# Surrogate-model predictions for materials that may not exist (not simulated directly)

| formula | symmetry | method | bulk modulus [GPa] |
|---|---|---|---|
| TiVFe$_2$Si$_2$Ru$_2$ | F$\bar{4}$3m, no. 216 | ML-DFT-r2SCAN | 240 |